Estimates, from a fitted model

For each compound: ML-estimated band gap [electron-volts]; ML-estimated enthalpy of formation [eV/at.]; ML-estimated volume per atom [Å³ per atom]; ML-estimated dielectric constant
NiCa₀.₀₆B₀.₉₄O₃: 1.8 -1.91 8.6 9.2
tetragonal Cs₀.₀₁Ag₁.₉₉SrGeS₄ (I-42m, no. 121): 1.8 -0.88 22 11.9
Li₃As₀.₈P₀.₂: 1.8 -0.79 15.6 12.0
KRbSe: 2.5 -1.32 38 6.4
Hf2Co6Ir6S25: 0.74 -0.69 16.7 15.6
monoclinic Ba₀.₀₈Sr₁.₉₂LuTaO₆ (P2₁/c, no. 14): 4.6 -3.50 13.9 24.9
orthorhombic Ni(NH₃)₂F₂ (Imma, no. 74): 4.5 -0.91 8.0 5.3
Ag₄AlSbO₆: 2.0 -1.27 13.2 11.3
K₃La₀.₉₉Sm₀.₀₁P₂O₈: 7.6 -2.94 14.8 9.7
Na₃WO₄Br₀.₁Cl₀.₉: 5.0 -2.24 17.0 6.1
LiCd₀.₈₈Mg₀.₁₂P: 1.5 -0.60 18.8 15.7
NaLi₃Sn₂S₅: 2.1 -1.04 20 14.1
Cs₃Nb₉(TeS₈)₄: 1.4 -0.86 25 13.7
CrOF: 3.2 -2.65 10.7 9.4
Yb2MgO4: 4.5 -3.51 12.5 16.2
YTlAg2S3: 1.8 -0.97 23 21.2
Pb3Ti0.01P1.99S8: 2.4 -0.48 24 28.7
Ba₃Ag₁₁GeAs₃S₁₈: 1.8 -0.59 23 11.4
BiTe0.8Se0.2Cl: 0.73 -0.58 31 35.5
Ca5TeS4 (C2/m): 4.0 -2.35 25 10.3
BaIn₂Te₅O₁₄: 3.7 -1.54 15.9 16.8
BaLa2Zn0.8Co0.2O5: 3.2 -3.13 15.2 26.5
Er3Co2Nb3O14: 2.5 -2.99 12.0 20.4
TeBa₂Se: 3.3 -2.18 39 10.8
Sc₀.₉Yb₀.₁CuO₂: 3.8 -2.65 13.0 12.1
Yb0.95Tm0.05VO4: 3.8 -3.15 12.9 12.4
K₂P₄S₇: 2.6 -0.61 25 9.0
Ba2ZrTlAg3Se6: 1.5 -1.16 27 18.7
LiIn3Se5: 2.0 -0.79 27 10.2
MnO₂(SN)₂: 2.7 -0.55 16.0 6.7
Ga4SiO8: 5.5 -2.46 10.6 10.0
Bi₂SBr₀.₄I₁.₆O₁₁: 3.7 -0.91 15.2 19.8